Surrogate-model predictions

[ML-predicted r2SCAN+rVV10] Pnma Nb2C(100) on Pca21 ZrO2(100) (remark: this method failed a lab check: work of separation): ideal work of separation (W_sep) = 2.16 J/m^2